Surrogate-model predictions (not simulated directly):

1. IrCaBaRaO6 (F-43m), Ca_Ba defect, under the most favorable growth conditions for the defect: ML-r²SCAN with HSE06 band edges (remark: further charges may be stable) formation energy with Fermi level in mid gap 1.15 eV
2. Mg3S2O (F-43m), S_i defect, under the most favorable growth conditions for the defect: ML-r²SCAN with HSE06 band edges (remark: further charges may be stable) formation energy with Fermi level in mid gap 1.71 eV
3. In2ZnSeS3 (P2/m), Se_In defect, under the most favorable growth conditions for the defect: ML-r²SCAN+rVV10 with HSE06 band edges (remark: further charges may be stable) formation energy with Fermi level in mid gap 1.68 eV
4. K3AcB2O6 (P-3m1), O_i defect, under the most favorable growth conditions for the defect: ML-r²SCAN with HSE06 band edges (remark: further charges may be stable) formation energy with Fermi level in mid gap 1.21 eV
5. SnNiZr (F-43m), Al_Sn defect, under the most favorable growth conditions for the defect: ML-r²SCAN with HSE06 band edges (remark: further charges may be stable) formation energy with Fermi level in mid gap 0.63 eV
6. RbLi4NbO5 (P-1), Rb vacancy, in the growth that favours it most: ML-r²SCAN with HSE06 band edges (remark: further charges may be stable) formation energy with Fermi level in mid gap -0.36 eV
7. Sn2ZnSrO6 (P42/nmc), O_i defect, under the most favorable growth conditions for the defect: ML-r²SCAN with HSE06 band edges (remark: further charges may be stable) formation energy with Fermi level in mid gap 2.95 eV
8. Bi5Y3O8I8 (Cmm2), C_Bi defect: an ML model of the study of a defect (r²SCAN+rVV10, against HSE06's band edges, with one trapped carrier's self-interaction removed) (remark: further charges may be stable) defect's formation energy in mid-gap, under the growth that favours it 3.24 eV
9. ScAsO4 (I41/amd), B_As defect: an ML model of the study of a defect (r²SCAN+rVV10, against HSE06's band edges) (remark: further charges may be stable) defect's formation energy in mid-gap, under the growth that favours it 1.70 eV
10. InAgKF6 (C2), O_F defect, under the most favorable growth conditions for the defect: ML-r²SCAN with HSE06 band edges (remark: further charges may be stable) formation energy with Fermi level in mid gap 1.91 eV
11. SrBaZnP2 (P1), La on Zn's site, in the growth that favours it most: ML-r²SCAN with HSE06 band edges (remark: further charges may be stable) formation energy with Fermi level in mid gap 1.59 eV
12. N3S3F3 (R-3), C_N defect: an ML model of the study of a defect (r²SCAN+rVV10, against HSE06's band edges) (remark: further charges may be stable) defect's formation energy in mid-gap, under the growth that favours it 2.88 eV
13. BiMgCs (P4/nmm), Cs_Bi defect, under the most favorable growth conditions for the defect: ML-r²SCAN+rVV10 with HSE06 band edges (remark: further charges may be stable) formation energy with Fermi level in mid gap 2.17 eV
14. Ag2CdSnSe3S (Cm), Ho on Cd's site, in the growth that favours it most: ML-r²SCAN+rVV10 with HSE06 band edges (remark: further charges may be stable) formation energy with Fermi level in mid gap 1.31 eV
15. Mg2SrAs2 (P-3m1), Na_Sr defect, under the most favorable growth conditions for the defect: ML-r²SCAN+rVV10 with HSE06 band edges (remark: further charges may be stable) formation energy with Fermi level in mid gap -0.03 eV
16. Lu2SnZrO7 (C2), V_O defect, under the most favorable growth conditions for the defect: ML-r²SCAN with HSE06 band edges (remark: further charges may be stable) formation energy with Fermi level in mid gap 1.41 eV